Neural-network predictions for known or invented materials (not simulated directly).

When Rb4HfS4 [P21/c] is calculated with ML-r2SCAN+rVV10 shifted to the HSE06 gap, the efficiency of an ideal solar cell 0.5 μm thick by direct absorption is 0 %.
We ran ML-r2SCAN+rVV10 shifted to the HSE06 gap on In2SrF2I2 [C2/m] and found that its efficiency of an ideal solar cell 0.5 μm thick by direct absorption is 4 %.
We ran ML-r2SCAN shifted to the HSE06 gap on tilasite (CaMgAsO4F) and found that its efficiency of an ideal solar cell 0.5 μm thick by direct absorption is 0 %.
We ran ML-r2SCAN shifted to the HSE06 gap on GdV2O9I [Pbcm] and found that its efficiency of an ideal solar cell 0.5 μm thick by direct absorption is 0 %.